Formula  Space group  System  Method  Remark  Ionization potential [eV]
molybdenum trioxide(110)  #217  from the bulk band edges  ML-HSE06  -  9.4
C₁₂H₈Cl₆O₂(011)  #2  from the bulk band edges  ML-HSE06  -  6.6
CoNb2O6  Pbcn  (201) surface, from the bulk band edges  ML-r2SCAN  -  6.6
tetragonal niobium oxyphosphate(101)  -  from the bulk band edges  ML-HSE06  -  10.1
PrOCl  P4/nmm  (103) surface, from the bulk band edges  ML-r2SCAN  4f levels left out  6.5
Cu₂HfO₄(110)  #70  from the bulk band edges  ML-r2SCAN  -  6.0
Na₂PdH₂F₈(100)  #12  from the bulk band edges  ML-r2SCAN  -  8.5
K₂SiAs₂(130)  #72  from the bulk band edges  ML-HSE06  -  2.7
MgGeP2  I-42d  (110) surface, from the bulk band edges  ML-HSE06  -  5.7
Bi₂SiS₅(100)  #4  from the bulk band edges  ML-r2SCAN+rVV10  -  6.2
BaCrF₅(012)  #19  from the bulk band edges  ML-HSE06  -  8.3
LiSrBS₃(100)  #14  from the bulk band edges  ML-HSE06  -  5.9